A fitted model's guesses for possibly hypothetical materials (not first-principles results).

When Hf7Ge16OsO48 in P2, No. 3 is calculated with ML-HSE06, the enthalpy of formation is -2.2 eV atom⁻¹.
When C4H14MgN2O10P2 in P21, No. 4 is calculated with ML-r2SCAN+rVV10, the enthalpy of formation is -1.1 eV atom⁻¹.
We ran ML-r²SCAN on Ag2IrO4 in P2/m, No. 10 and found that its enthalpy of formation is -0.5 eV atom⁻¹.
When K2Cr2O5(C2O4)2·2H2O in P21/c, No. 14 is calculated with ML-r2SCAN+U+rVV10, the enthalpy of formation is -1.6 eV atom⁻¹.
When SrCdTe12Pd4 in P31m is calculated with ML-r2SCAN+rVV10, the enthalpy of formation is -0.4 eV atom⁻¹.
When In2HfI4Br2 in C2/m, No. 12 is calculated with ML-r2SCAN+rVV10, the enthalpy of formation is -1.0 eV atom⁻¹.
When Ca3Al4Si4 in I-43m, No. 217 is calculated with ML-r²SCAN, the enthalpy of formation is -0.3 eV atom⁻¹.
We ran ML-r²SCAN on CuFeZrS4 in P3m1, No. 156 and found that its enthalpy of formation is -1.0 eV atom⁻¹.
We ran ML-r2SCAN+rVV10 on Li2TlAsBr6 in R-3 and found that its enthalpy of formation is -1.0 eV atom⁻¹.
We ran ML-revTPSS on Zr4Ru7As6 in Im-3m, No. 229 and found that its enthalpy of formation is -0.8 eV atom⁻¹.
We ran ML-r2SCAN+rVV10 on Ir4CuSb3 in Ibam, No. 72 and found that its enthalpy of formation is 0.0 eV atom⁻¹.
We ran ML-r²SCAN on V3Co2B2 in Cmmm, No. 65 and found that its enthalpy of formation is -0.5 eV atom⁻¹.